A machine-learned model estimated all of the following values to approximate the stated functional; they are not calculations or measurements. Some random noise has been added.

According to ML-estimated r2SCAN, the best-site segregation energy for a single Na interstitial placed at the V4As3-on-Si(111) interface (remark: an idealized interface) equals about -1.17 eV.
Based on ML-estimated r2SCAN, the dopant segregation energy (positive if the dopant prefers the semiconductor interior to every interface site) for interstitial Mn located at the Si(111)/In boundary (remark: an idealized interface) is estimated at -1.10 eV.
In the ML-estimated r2SCAN description of an interface between Pd5B2 and Si(111) containing S at a site normally held by Si (remark: an idealized interface), the solute segregation energy (energy with the dopant at its preferred interface site less that with it in the semiconductor) is -1.6 eV.
ML-estimated r2SCAN bulk-to-interface segregation energy for Bi occupying one Si site in the interfacial region of Ti3Rh5/Si(110) (remark: an idealized interface): -0.9 eV.
If you need the segregation energy (final minus initial energy as the dopant leaves the semiconductor interior for the best interface site) for the Fe interstitial at an interface site in the TaB2/Si(111) stack (remark: an idealized interface), ML-estimated r2SCAN gives -2.14 eV.
For substitutional P at the interface of Ge(111) with an overlayer of HfC (remark: an idealized interface), the ML-estimated r2SCAN interfacial segregation energy (energy at the preferred interface site, taking the semiconductor interior as zero) is about -2.0 eV.
If you need the interface segregation energy (referenced to the dopant inside the semiconductor, negative if the best interface site attracts it) for a single Se atom replacing Si located at the Si(110)/ZrSi (FeB type) boundary (remark: an idealized interface), ML-estimated r2SCAN gives about -2.3 eV.
The ML-estimated r2SCAN data give the segregation energy (best interface site versus semiconductor bulk, negative values favour pile-up) for an extra Zn atom between lattice sites sitting between the Lu film and the Si(110) surface (remark: an idealized interface) as -2.3 eV.
Here the interface segregation energy (lowest-energy interface site minus semiconductor bulk site) for Ga occupying one Ge site located at the Ge(001)/TiIr boundary (remark: an idealized interface) is given by ML-estimated r2SCAN as -0.7 eV.
Here the segregation energy per dopant atom for a single Sb atom replacing Si where Au3Cu meets Si(001) (remark: an idealized interface) is given by ML-estimated r2SCAN as -0.6 eV.
